Compound, Symmetry, Case, Theory, Remark, Result
amorphous C43N43Si14 at 3.055 g/cm³, -, -, ML-r²SCAN+rVV10, a learned potential made the glass, formation energy E_f -0.25 eV per atom
KTlCdSe3, Cm, -, ML-r²SCAN+rVV10, -, G 10.2 GPa
Y3Ni2Si3, Cmcm, (100) surface, ML-r2SCAN meta-GGA, -, vacuum work function 3.86 eV
"GaAsP (6.25% P)/InAlP (81.25% In) interface, pseudomorphic on GaAs(001)", -, -, ML-HSE06 + spin-orbit coupling, this method failed a lab check, conduction-band edge of In₀.₈₁₂₅Al₀.₁₈₇₅P above that of GaAs₀.₉₃₇₅P₀.₀₆₂₅ 0.08 eV
InTiO, P1, -, ML-HSE06 hybrid DFT, -, predicted electronic band gap 0.00 eV
orthorhombic Cd₄O₃S, "Pmm2, orthorhombic", absolute temperature 300 K, ML-r²SCAN+rVV10, -, phonon thermal conductivity of the isotopically pure crystal 4.5 W m⁻¹ K⁻¹
"largely disordered BaLa on an amorphous ZrO₂ substrate, interfacial oxygen 4.5 nm⁻²", -, -, ML-r2SCAN meta-GGA, a learned potential made the glass; this method failed a lab check, effective work function (EWF) 3.44 eV
monoclinic Ru₅V, "C2/m, monoclinic", -, ML-r2SCAN meta-GGA, -, G 165 GPa
triclinic Ga₂O, "P1̄, triclinic", "neutral O monovacancy (V_O), at the O-rich extreme", ML-r2SCAN meta-GGA, -, defect formation enthalpy ΔHf 4.07 eV
Cmcm La3TaO7(110) on C2/c Y2SiO5(10-1), -, -, ML-r²SCAN+rVV10 with HSE06 band edges, -, valence-band edge of La₃TaO₇ above that of Y₂SiO₅ 1.16 eV
rhombohedral Sc₂SrAs₂O₇, "R32, rhombohedral", absolute temperature 300 K, ML-r2SCAN meta-GGA, -, phonon thermal conductivity of the isotopically pure crystal 2.80 W m⁻¹ K⁻¹
La0.5Bi0.5ScO3/SrTiO3 on BiScO3(001), -, -, an ML model of a dielectric-dependent hybrid + spin-orbit coupling, this method failed a lab check, valence-band edge of La₀.₅Bi₀.₅ScO₃ above that of SrTiO₃ 0.40 eV
monoclinic Ni₄CdO₅, "C2/m, monoclinic", (311̄) slab, ML-r²SCAN+U, -, ionization energy 4.90 eV
rhombohedral Cd₅SeS₄, "R3m, rhombohedral", absolute temperature 300 K, ML-r²SCAN+rVV10, -, phonon thermal conductivity of the isotopically pure crystal 7.0 W m⁻¹ K⁻¹
BaZnBeSb2, Pnma, -, ML-HSE06+D3, -, formation energy -0.56 eV per atom
monoclinic Ti₈Li₆Si₂O₂₃, "P2/c, monoclinic", -, ML-HSE06 hybrid DFT, without LO-TO splitting, highest phonon wavenumber at q = 0 (without LO–TO splitting) 1027 1/cm